Surrogate-model predictions

estimated r²SCAN+rVV10 predicts that α-Pt2Si (100) deposited on hexagonal Pd2Si (10-10) has a work of separation of 3.02 J/m².

estimated r²SCAN+rVV10 gives B2 TiRe (100) deposited on rutile IrO2 (110) a work of separation of 6.19 J/m².

estimated r²SCAN+rVV10 predicts that CsCl-type YbPd (110) deposited on orthorhombic W2C (111) has a work of separation of 2.88 J/m².

estimated r²SCAN+rVV10 predicts that Pmmn CrSBr(001) on R-3c InF3(11-20) has a work of separation of 0.21 J/m².

estimated r²SCAN+rVV10 gives antiperovskite Na3OCl (100) deposited on hexagonal WSe2 (0001) a work of separation of 0.37 J/m².

estimated r²SCAN+rVV10 predicts that trigonal Ta2C (01-11) deposited on tetragonal CuAl2 (101) has a work of separation of 3.12 J/m².

estimated r²SCAN+rVV10 predicts that trigonal CaI2 (0001) deposited on cubic CdSe (111)A has a work of separation of 0.17 J/m².

estimated r²SCAN+rVV10 predicts that tetragonal NbAs (103) deposited on orthorhombic Ag5SbS4 (010) (remark: this method failed a lab check: work of separation) has a work of separation of 0.94 J/m².

estimated r²SCAN+rVV10 predicts that Pm-3m TiRu(110) on F-43m BN(110) (remark: this method failed a lab check: work of separation) has a work of separation of 3.26 J/m².

estimated r²SCAN+rVV10 predicts that Cu (111)/Al-terminated Ti2AlC (0001) (remark: this method has passed no lab check, and failed one on pairs that react) has a work of separation of 3.21 J/m².

estimated r²SCAN+rVV10 predicts that Fm-3m SnTe(100) on P213 RuSi(100) has a work of separation of 1.79 J/m².

estimated r²SCAN+rVV10 predicts that γ-AgI (110) deposited on tetragonal InGaP2 (100) [zincblende (110)] has a work of separation of 0.46 J/m².

estimated r²SCAN+rVV10 gives rhombohedral RbNdS2 (0001) deposited on cubic BeSe (110) a work of separation of 0.21 J/m².

estimated r²SCAN+rVV10 predicts that α-Pa (101) deposited on cubic Ir (110) has a work of separation of 6.73 J/m².

estimated r²SCAN+rVV10 gives tetragonal Ta2Si (112) deposited on tetragonal KInTe2 (100) (remark: this method failed a lab check: work of separation) a work of separation of 1.6 J/m².

estimated r²SCAN+rVV10 predicts that trigonal Ta2C (0001) deposited on hexagonal YGa2 (10-11) has a work of separation of 3.6 J/m².

estimated r²SCAN+rVV10 predicts that hexagonal Nb4AlC3 (0001) deposited on hexagonal TaSi2 (10-11) has a work of separation of 4.08 J/m².

estimated r²SCAN+rVV10 gives trigonal PtSe2 (0001) deposited on cubic TmAu (111) a work of separation of 2.09 J/m².

estimated r²SCAN+rVV10 gives cubic TaC (100) deposited on cubic LaZn (110) a work of separation of 2.26 J/m².

estimated r²SCAN+rVV10 gives Pnma Cs2S(001) on Pnma CaSnO3(010) a work of separation of 0.71 J/m².

estimated r²SCAN+rVV10 gives pyrite-type CuS2 (100) deposited on orthorhombic ZrSi (010) a work of separation of 1.66 J/m².

estimated r²SCAN+rVV10 predicts that Fm-3m LaSe(100) on Pm-3m MgAg(110) has a work of separation of 1.06 J/m².

estimated r²SCAN+rVV10 gives α-CdP2 (100) deposited on cubic SnTe (110) a work of separation of 0.53 J/m².

estimated r²SCAN+rVV10 predicts that rhombohedral NdAlO3 (10-14) deposited on tetragonal CuAlS2 (110) has a work of separation of 1.07 J/m².

estimated r²SCAN+rVV10 gives CsCl-type LiTl (100) deposited on fcc Pt (100) a work of separation of 3.54 J/m².

estimated r²SCAN+rVV10 gives cubic HfN (100) deposited on MAX-phase Zr2InN (0001) a work of separation of 2.45 J/m².

estimated r²SCAN+rVV10 predicts that hexagonal Ti2GaC (0001) deposited on AlB2-type YSi2 (11-20) has a work of separation of 3.25 J/m².

estimated r²SCAN+rVV10 gives tetragonal SnF4 (001) deposited on orthorhombic SrHfO3 (101) a work of separation of 0.75 J/m².

estimated r²SCAN+rVV10 predicts that tetragonal Hf2Si (101) deposited on cubic LaMg (100) has a work of separation of 2.23 J/m².

estimated r²SCAN+rVV10 predicts that cubic LaRh2 (111) deposited on trigonal SiO2 (10-10) (remark: this method failed a lab check: work of separation) has a work of separation of 3.03 J/m².

estimated r²SCAN+rVV10 predicts that Rh (001)/TaN-terminated Ta2N (10−11) (remark: this method has passed no lab check, and failed one on pairs that react) has a work of separation of 4.17 J/m².

estimated r²SCAN+rVV10 predicts that hexagonal LiPd (10-11) deposited on tetragonal CuGaSe2 (101) (remark: this method failed a lab check: work of separation) has a work of separation of 1.62 J/m².